A fitted model's guesses

When Sb vacancy in ZnSiSb2 (I-42d) is calculated with ML-r2SCAN+rVV10 with HSE06 band edges (remark: further charges may be stable), the transition level above valence band (0/-1) is 0.16 eV.

When Cl substituting for S (Cl_S) in tetragonal SnS₂ (I4̄2d) is calculated with ML-r2SCAN with HSE06 band edges (remark: further charges may be stable), the transition level above valence band (0/-1) is 1.98 eV.

We ran ML-r2SCAN with HSE06 band edges on S on F's site in CaAlF5 (C2/c) (remark: further charges may be stable) and found that its transition level above valence band (0/-1) is 5.12 eV.

When Al substituting for Si (Al_Si) in trigonal SiO₂ (P3₂21) is calculated with ML-r²SCAN (remark: further charges may be stable), the transition level above valence band (0/-1) is 2.17 eV.

We ran ML-r2SCAN with HSE06 band edges on Pb substituting for Al (Pb_Al) in orthorhombic SnAl₄O₇ (Pmn2₁) (remark: further charges may be stable) and found that its transition level above valence band (0/-1) is 2.06 eV.

When Ga substituting for Al (Ga_Al) in monoclinic SnAl₄Te₇ (Pc) is calculated with ML-r2SCAN+rVV10 with HSE06 band edges (remark: further charges may be stable), the transition level above valence band (0/-1) is 1.99 eV.

When W substituting for Ta (W_Ta) in cubic TaAg₃S₄ (P4̄3m) is calculated with ML-r2SCAN+rVV10 with HSE06 band edges (remark: further charges may be stable), the transition level above valence band (0/-1) is 2.44 eV.

When N on O's site in CaSe2O5 (P21/c) is calculated with ML-r2SCAN with HSE06 band edges (remark: further charges may be stable), the transition level above valence band (0/-1) is 2.05 eV.

When antisite Pd on the K sublattice (Pd_K) in orthorhombic Pd₃K₂Se₄ (Fddd) is calculated with ML-HSE06 (remark: further charges may be stable), the transition level above valence band (0/-1) is 0.73 eV.

We ran ML-HSE06 on C on S's site in CsCr3S3 (P63/m) (remark: further charges may be stable) and found that its transition level above valence band (0/-1) is 1.20 eV.

When Cd on Au's site in AuPS4 (P-1) is calculated with ML-HSE06 (remark: further charges may be stable), the transition level above valence band (0/-1) is 0.71 eV.

We ran ML-r2SCAN with HSE06 band edges on an O monovacancy (V_O) in monoclinic TaLuO₄ (C2/c) (remark: further charges may be stable) and found that its transition level above valence band (0/-1) is 5.11 eV.